ML-r2SCAN+rVV10 with HSE06 band edges gives a CuZn(110)/lithium fluoride (001) (rock salt type) stack an E_c − E_F at the interface of 6.29 eV.
ML-r2SCAN+rVV10 with HSE06 band edges gives TiAl(101) on Al2SiO5(001) (andalusite structure) an E_c − E_F at the interface of 2.97 eV.
ML-r2SCAN+rVV10 with HSE06 band edges predicts that Pd(001) on Bi2O3(−101) (bismite structure) has an E_c − E_F at the interface of 1.87 eV.
ML-r2SCAN+rVV10 with HSE06 band edges predicts that a zinc(0001)/tin dioxide (110) (rutile type) stack has an E_c − E_F at the interface of -0.43 eV.
ML-r2SCAN+rVV10 with HSE06 band edges gives a tungsten(110)/sodium tantalate (120) (orthorhombic perovskite type) stack an E_c − E_F at the interface of 0.12 eV.
ML-r2SCAN+rVV10 with HSE06 band edges predicts that Au(001) on CaMoO4(112) (scheelite structure) has an E_c − E_F at the interface of 1.25 eV.
ML-r2SCAN+rVV10 with HSE06 band edges gives a barium(110)/zinc metatitanate (101̄4) (ilmenite type) stack an E_c − E_F at the interface of 0.70 eV.
ML-r2SCAN+rVV10 with HSE06 band edges predicts that a ruthenium aluminide (110)/strontium molybdate (001) (scheelite type) stack has an E_c − E_F at the interface of 0.94 eV.
ML-r2SCAN+rVV10 with HSE06 band edges predicts that Mg(0001) on GaPO4(01−12) (berlinite structure) has an E_c − E_F at the interface of 1.78 eV.
ML-r2SCAN+rVV10 with HSE06 band edges gives a palladium(111)/thorium dioxide (110) (fluorite type) stack an E_c − E_F at the interface of 3.83 eV.
ML-r2SCAN+rVV10 with HSE06 band edges gives a copper(001)/beryllium oxide (112̄0) (wurtzite type) stack an E_c − E_F at the interface of 4.98 eV.
ML-r2SCAN+rVV10 with HSE06 band edges gives a titanium aluminide (101)/barium sulfate (100) (baryte type) stack an E_c − E_F at the interface of 2.58 eV.